Machine-learning estimates, not calculations

## zinc-blende SiGe, Se replacing Si paired with B replacing Si, alloy with ordered site occupancy
ML-estimated DFT-HSE06 results
remark: shallow levels aren't counted
transition level above valence band (0/-1): 0.99 eV

## ferroelectric orthorhombic HfO₂, Lu replacing Hf paired with Al replacing Hf
ML-estimated DFT-HSE06 results
remark: shallow levels aren't counted
transition level above valence band (+2/+1): 0.39 eV